ML estimates (not first-principles results).

At the ML-r2SCAN meta-GGA level, a neutral O vacancy in In4Ge3O12 (P-1) (O-rich) shows an E_form of 3.82 eV. At the ML-r2SCAN+rVV10 level, Fm-3m TbAs(100) on F-43m GaP(110) (remark: this method failed a lab check) shows a work of separation per unit area of 0.62 J m⁻². At the ML-r2SCAN meta-GGA level, the (110) surface of Au₁₂Fe₃Ge (No. 139) shows a surface energy per unit area of 0.92 J m⁻². At the ML-r2SCAN+rVV10 level, As₂SSr₄ (No. 122) (at 300 kelvin) shows an isotopically pure lattice thermal conductivity of 1.43 W m⁻¹ K⁻¹.